Cs2US4 [#139] by ML-r²SCAN+rVV10 → CBM effective mass 4.1 m0